Estimated by a model fitted to DFT

ML-estimated r²SCAN+rVV10 run on Pnma NiSi(011) on Cmmm Ta5B6(010) finished: work of separation = 3.81 J/m²